Surrogate-model predictions

formula & symmetry & system & method & result \\
\hline
zinc oxide & - & defect pair of a Zn-site vacancy and a Mn interstitial & ML-estimated HSE06 & binding energy (energy cost of separating the pair) for (V$_{Zn}$–Mn$_{i}$)$^{3+}$ formed from V$_{Zn}^{0}$ + Mn$_{i}^{3+}$ 4.12 eV \\
wurtzite AlN & P63mc & Sb on Al's site next to Zr on Al's site & ML-HSE06 & binding energy (energy cost of separating the pair) for Fermi level at the conduction band minimum 1.19 eV \\
monoclinic hafnia & - & defect pair of a substitutional Be impurity at the Hf site and a N interstitial & surrogate HSE06 & binding energy (energy cost of separating the pair) for (Be$_{Hf}$–N$_{i}$)$^{3+}$ formed from Be$_{Hf}^{0}$ + N$_{i}^{3+}$ 3.23 eV \\
monoclinic zirconium dioxide & P2$_1$/c & defect pair of a substitutional Ba impurity at the Zr site and a substitutional Sr impurity at the Zr site & surrogate HSE06 & binding energy (energy cost of separating the pair) for neutral pair from neutral constituents 1.54 eV \\
silicon & - & defect pair of a Ge substitutional and a Pt substitutional & ML-predicted HSE06 & binding energy (energy cost of separating the pair) for (Ge$_{Si}$–Pt$_{Si}$)$^{2+}$ formed from Ge$_{Si}^{0}$ + Pt$_{Si}^{2+}$ 0.01 eV \\
θ-Al2O3 & C2/m & Cl on O's site next to N on O's site & ML-estimated HSE06 & binding energy (energy cost of separating the pair) for (Cl$_{O}$–N$_{O}$)$^{0}$ formed from Cl$_{O}^{1+}$ + N$_{O}^{1-}$ 0.74 eV \\
IGZO & P2/m & defect pair of a substitutional Ba impurity at the Zn site and a substitutional Ca impurity at the Zn site, compositionally ordered alloy & ML-predicted HSE06 & binding energy (energy cost of separating the pair) for Fermi level at the valence band maximum 0.11 eV \\
HZO & Pc & defect pair of a substitutional Fe impurity at the Zr site and a substitutional Sr impurity at the Hf site, compositionally ordered alloy & estimated HSE06 & binding energy (energy cost of separating the pair) for Fermi level at the conduction band minimum -0.71 eV \\
wurtzite GaN & P63mc & Ba on Ga's site next to interstitial Cu & ML-HSE06 & binding energy (energy cost of separating the pair) for Fermi level at the conduction band minimum 0.79 eV \\
beta-silicon nitride & - & defect pair of a substitutional C impurity at the Si site and a substitutional Zn impurity at the Si site & surrogate HSE06 & binding energy (energy cost of separating the pair) for Fermi level at the conduction band minimum -1.87 eV \\
diamond-cubic Ge & Fd-3m & Te on Ge's site next to interstitial Cu & ML-HSE06 & binding energy (energy cost of separating the pair) for neutral pair from neutral constituents 0.01 eV \\
anatase (titanium dioxide) & - & defect pair of a substitutional Si impurity at the O site and a substitutional Ta impurity at the Ti site & ML-predicted HSE06 & binding energy (energy cost of separating the pair) for (Si$_{O}$–Ta$_{Ti}$)$^{1+}$ formed from Si$_{O}^{0}$ + Ta$_{Ti}^{1+}$ 0.13 eV \\
ceria (cerium dioxide) & - & defect pair of a substitutional W impurity at the Ce site and an O-site vacancy & ML-predicted HSE06 & binding energy (energy cost of separating the pair) for neutral pair from neutral constituents 0.6 eV \\
CuAu-type InGaAs$_2$ & - & defect pair of a substitutional Cl impurity at the As site and a substitutional Sr impurity at the Ga site, compositionally ordered alloy & ML-HSE06 & binding energy (energy cost of separating the pair) for (Cl$_{As}$–Sr$_{Ga}$)$^{1+}$ formed from Cl$_{As}^{2+}$ + Sr$_{Ga}^{1-}$ 1.25 eV \\
2H-molybdenum disulphide & - & defect pair of a substitutional Re impurity at the Mo site and a vanadium interstitial & surrogate HSE06 & binding energy (energy cost of separating the pair) for Fermi level in the middle of the gap -0.09 eV \\
hexagonal lanthana & - & defect pair of a substitutional Ni impurity at the La site and a substitutional Sr impurity at the La site & estimated HSE06 & binding energy (energy cost of separating the pair) for (Ni$_{La}$–Sr$_{La}$)$^{1+}$ formed from Ni$_{La}^{1+}$ + Sr$_{La}^{0}$ 0.59 eV \\
beta-gallium(III) oxide & - & defect pair of a substitutional Y impurity at the Ga site and a Mn interstitial & ML-estimated HSE06 & binding energy (energy cost of separating the pair) for (Y$_{Ga}$–Mn$_{i}$)$^{0}$ formed from Y$_{Ga}^{0}$ + Mn$_{i}^{0}$ 0.12 eV \\
C & Fd-3m & P on C's site next to interstitial Fe & ML-predicted HSE06 & binding energy (energy cost of separating the pair) for (P$_{C}$–Fe$_{i}$)$^{1-}$ formed from P$_{C}^{0}$ + Fe$_{i}^{1-}$ 2.44 eV \\
antiferrodistortive STO & - & defect pair of a substitutional Ta impurity at the Ti site and a Sr-site vacancy & ML-estimated HSE06 & binding energy (energy cost of separating the pair) for (Ta$_{Ti}$–V$_{Sr}$)$^{1+}$ formed from Ta$_{Ti}^{1+}$ + V$_{Sr}^{0}$ 0.02 eV \\
c-boron nitride & - & defect pair of a substitutional S impurity at the N site and a Li interstitial & surrogate HSE06 & binding energy (energy cost of separating the pair) for (S$_{N}$–Li$_{i}$)$^{0}$ formed from S$_{N}^{1+}$ + Li$_{i}^{1-}$ 1.77 eV \\
4H-silicon carbide & - & defect pair of a substitutional Ti impurity at the Si site and a Ni interstitial & ML-HSE06 & binding energy (energy cost of separating the pair) for (Ti$_{Si}$–Ni$_{i}$)$^{0}$ formed from Ti$_{Si}^{0}$ + Ni$_{i}^{0}$ 0.55 eV \\
gallium arsenide & - & defect pair of a substitutional Mn impurity at the Ga site and a Cu interstitial & ML-HSE06 & binding energy (energy cost of separating the pair) for (Mn$_{Ga}$–Cu$_{i}$)$^{0}$ formed from Mn$_{Ga}^{1-}$ + Cu$_{i}^{1+}$ 0.64 eV \\
rutile germania & - & defect pair of a substitutional N impurity at the O site and a substitutional Ta impurity at the Ge site & ML-HSE06 & binding energy (energy cost of separating the pair) for Fermi level at the valence band maximum -1.19 eV \\